Machine-learning estimates, not calculations

Within estimated r2SCAN+rVV10, Cmcm Nb2B3(010) on P42/mnm IrO2(100) is found to have a work of separation of 5 J/m². Within estimated r2SCAN+rVV10, a film of NbAs (101) (I4_1md) on YSb (100) (Fm-3m) is found to have a work of separation of 1.4 J/m².